Approximate values: calculated results with some random noise added.

The value we adopt for the approximate HSE06 highest solute-jump saddle-point energy E_sp of hafnium-vacancy-assisted migration of hafnium-site tungsten in monoclinic HfO₂ (2- charge state) (remark: The r2SCAN search in the smaller supercell gave a path whose top lies 0.2 eV above this path's highest saddle in that same cell) is 3.81 eV.
[approximate r2SCAN] The 3D migration energy E_m (upper bound) for nitrogen-vacancy-assisted migration of nitrogen-site arsenic in β-Si₃N₄ (1+ charge state) is about 5.1 eV.
The approximate r2SCAN functional places the migration barrier in all three dimensions for Cr migration by the interstitial mechanism in CdTe (F-43m, zinc-blende, charge +1, unpaired electrons: 5) (remark: The lowest form's or the saddle's largest moves, in the smaller cell and then in HSE06, add up to over 0.8 Å, so HSE06's value is less sure) at about 0.04 eV.
For the E_v(Si₀.₀₉₃₇₅Ge₀.₉₀₆₂₅) - E_v(In₀.₄₃₇₅Al₀.₅₆₂₅P) of Si0.09375Ge0.90625/In0.4375Al0.5625P on Ge(110), approximate HSE06 + SOC yields 1.48 eV.
System: the Cu₂CdGeS₄(010) [Pmn2₁]/PbSe(111) [Fm-3m] interface; functional: approximate r2SCAN+rVV10; work per unit area to separate the interface into two free surfaces: 0.31 J/m2.
The entry for Re in Al at 550 K records the approximate r2SCAN free energy of solute segregation to grain boundaries as -0.32 eV.
Entry for the silicon–magnesium complex (Si(C)–Mg(C)) in cubic diamond (C): approximate r2SCAN lowest energy found at a separation of 2.95 Å relative to the nearest-neighbor pair (charge state -2) = about -1.96 eV.
The table lists the approximate r2SCAN segregation energy per defect for a Σ5(310) grain boundary in Mo with C in hole 1 and C in hole 3 and S for its roomy atom and S for its tight atom, in a 3-fold cell as -1.29 eV.
Modelling the As(0001)/HfS₂ monolayer contact with approximate r2SCAN+rVV10, one finds that the unrelaxed work of adhesion is 0.4 J/m2.
Estimated segregation energy per defect for a Σ13(510) grain boundary in Cu, second form, with its tight atom taken out (approximate r2SCAN+rVV10 (VASP, on a learned potential's structure, cutoff ev: 450, mesh ang: 32)): -1.75 eV.
Approximate HSE06 | the vacancy–carbon complex (V(Ga)–C(N)) in gallium nitride GaN (remark: C_N–v_Ga(0) can rearrange into a lower defect; C_N–v_Ga can rearrange into a lower defect) | E_bind (neutral defects, energy released on pairing) | about 2.6 eV
Density functional theory with approximate HSE06 puts the E_bind (E_F at midgap, energy released on pairing) for the hydrogen–silicon complex (Hᵢ–Si(Ga)) in CuAu-I ordered In₀.₅Ga₀.₅As (P-4m2, an ordered alloy) at about 0.5 eV.
For Zn0.9375Cd0.0625S0.6875Te0.3125/Zn0.6875Mg0.3125Se on GaAs(110), we find the approximate HSE06 + SOC E_v(Zn₀.₉₃₇₅Cd₀.₀₆₂₅S₀.₆₈₇₅Te₀.₃₁₂₅) - E_v(Zn₀.₆₈₇₅Mg₀.₃₁₂₅Se) to be about 0.55 eV.
Evaluating the E(-/2-) - E_VBM for the vacancy–molybdenum complex (V(W)–Mo(W)) in tungstenite (WS₂) (P6₃/mmc) with approximate HSE06 gives 0.60 eV.
